ML estimates for real and hypothetical materials (not calculations).

We ran ML-r2SCAN on Ta4Rh7Pt9 [P4/mmm] and found that its compression modulus is 280 GPa.
When the manganese gallium sulfide Mn4GaS3 [I4/mmm] is calculated with ML-r2SCAN+rVV10, the compression modulus is 58 GPa.
We ran ML-r2SCAN on Ag2Mg2SiO5 [C2] and found that its compression modulus is 103 GPa.
We ran ML-r2SCAN on the titanium sulfide Ti3S [P4_2/n] and found that its compression modulus is 148 GPa.